Surrogate-model predictions

When interstitial Be next to interstitial Ga in wurtzite GaN is calculated with estimated HSE06, the binding energy with pair and constituents neutral is 0.7 eV.
We ran surrogate HSE06 on the Ca_Ga-P_As pair in ZB GaAs and found that its charge-neutral pair binding energy is 0.18 eV.
We ran ML-estimated HSE06 on Zn on the La sublattice immediately neighbouring a vacancy left by a missing O atom in hexagonal La2O3 and found that its binding energy of the pair in charge state -1 is 0.61 eV.
We ran ML-estimated HSE06 on the 1NN complex of one Ca atom in place of a host Hf atom with substitutional B on the Hf site in monoclinic HfO2 and found that its binding energy for all-neutral constituents is 1.54 eV.